Surrogate-model predictions

crystal	method	remark	result
R-3m TlBiTe2(10-14) on Fm-3m KBr(100)	surrogate r²SCAN+rVV10	-	separation work 0.38 J m⁻²
CuZn (110)/V-terminated A15-structured V3Si (111) interface	surrogate r²SCAN+rVV10	this method has passed no lab check, and failed one on pairs that react	ideal work of separation (W_sep) 3.61 J m⁻²
orthorhombic BaAg2 (121)/hexagonal V2AlC (0001) stack	surrogate r²SCAN+rVV10	-	separation work 2.21 J m⁻²
monoclinic TaAs2 (20-1)/cubic Ag2O (100) stack	surrogate r²SCAN+rVV10	this method failed a lab check: work of separation	separation work 2.18 J m⁻²
orthorhombic AuSn4 (010)/hexagonal Ta2GaC (0001) stack	surrogate r²SCAN+rVV10	-	separation work 3.25 J m⁻²
orthorhombic PtSi (100)/hexagonal InN (11-20) stack	surrogate r²SCAN+rVV10	this method failed a lab check: work of separation	separation work 2.7 J m⁻²
P63mc CdS(10-10) on R-3m RbLuSe2(11-20)	surrogate r²SCAN+rVV10	-	separation work 0.66 J m⁻²
monoclinic Ta6S (001)/tetragonal Ta2B (211) stack	surrogate r²SCAN+rVV10	-	separation work 4.64 J m⁻²
P6/mmm CoSn(0001) on Pmmn Ag3Sn(100)	surrogate r²SCAN+rVV10	-	separation work 2.26 J m⁻²
B2 TiRe (110)/fcc Al (111) stack	surrogate r²SCAN+rVV10	-	separation work 4.41 J m⁻²
fcc Pt (100)/cubic TiIr3 (110) stack	surrogate r²SCAN+rVV10	-	separation work 5.61 J m⁻²
tetragonal InGaP2 (100) [zincblende (110)]/tetragonal CuGaSe2 (101) stack	surrogate r²SCAN+rVV10	-	separation work 0.69 J m⁻²
rhombohedral Sb (01-15)/hexagonal NbAu2 (10-10) stack	surrogate r²SCAN+rVV10	-	separation work 2.49 J m⁻²
CsCl-type PrCd (110)/rhombohedral KLaO2 (10-14) stack	surrogate r²SCAN+rVV10	this method failed a lab check: work of separation	separation work 0.79 J m⁻²
cubic TaIr3 (100)/monoclinic Nb2Se3 (10-1) stack	surrogate r²SCAN+rVV10	-	separation work 2.13 J m⁻²
fcc Au (110)/cubic NaF (100) stack	surrogate r²SCAN+rVV10	this method failed a lab check: work of separation	separation work 0.44 J m⁻²
P-31c Ti3O(0001) on I4/mmm Sr2ZnN2(110)	surrogate r²SCAN+rVV10	this method failed a lab check: work of separation	separation work 3.36 J m⁻²
tetragonal TiSb2 (112)/tetragonal SnO2 (101) stack	surrogate r²SCAN+rVV10	this method failed a lab check: work of separation	separation work 2.08 J m⁻²
tetragonal Nb3B2 (111)/δ-Ni2Si (101) stack	surrogate r²SCAN+rVV10	-	separation work 4.52 J m⁻²
P63/mmc Ti2GaN(0001) on Cmcm VB(010)	surrogate r²SCAN+rVV10	-	separation work 5.85 J m⁻²
orthorhombic V3B4 (001)/monoclinic Ga2O3 (100) stack	surrogate r²SCAN+rVV10	this method failed a lab check: work of separation	separation work 2.68 J m⁻²
cubic NbO (100)/perovskite Ti3AlC (110) stack	surrogate r²SCAN+rVV10	-	separation work 4.58 J m⁻²
hexagonal Zr (10-10)/α-BiNbO4 (110) stack	surrogate r²SCAN+rVV10	this method failed a lab check: work of separation	separation work 4.29 J m⁻²
P-6m2 MoP(10-11) on R-3m RbDyO2(0001)	surrogate r²SCAN+rVV10	this method failed a lab check: work of separation	separation work 0.42 J m⁻²